Machine-learning estimates for possibly hypothetical materials (not simulated directly)

We ran ML-r2SCAN+rVV10 on the (100) surface plane of monoclinic Al2CdCuO4 [C2/c, no. 15] (from the bulk band edges) and found that its E_vac − E_VBM is 4.35 eV.
We ran ML-DFT-r2SCAN on the (101) surface plane of tetragonal BiSbO4 [I41/a, no. 88] (from the bulk band edges) and found that its E_vac − E_VBM is 6.35 eV.